Formula & Symmetry & Method & Result \\
\hline
La3MnO6S3W & I4/mmm & ML-r2SCANh & electronic dielectric constant 6.0 \\
BSe11Sn4Ti2Tl3 & Pbam & ML-HSE06 hybrid DFT & electronic dielectric constant 10 \\
SrIn2O4 (strontium indate) & Fd-3m & ML-HSE06, on the structure from r2SCAN & ion-clamped dielectric constant from the HSE06 hybrid functional 3.5 \\
TaO(SbO4) & Cmc21 & ML-r2SCAN meta-GGA & r2SCAN electronic dielectric constant 4.1 \\
ordered Ga0.5Al0.5Sb & R3m & ML-r2SCAN meta-GGA & r2SCAN electronic dielectric constant 13 \\
K3O12Sm5Sr3 & Pm & ML-HSE06 hybrid DFT & electronic dielectric constant 3.4 \\
O5SeTe & P-1 & ML-r2SCAN and r2SCAN+rVV10 & electronic dielectric constant 4.2 \\
CdHg7S32Zn24 & P1 & ML-r2SCAN meta-GGA & r2SCAN electronic dielectric constant 6.0 \\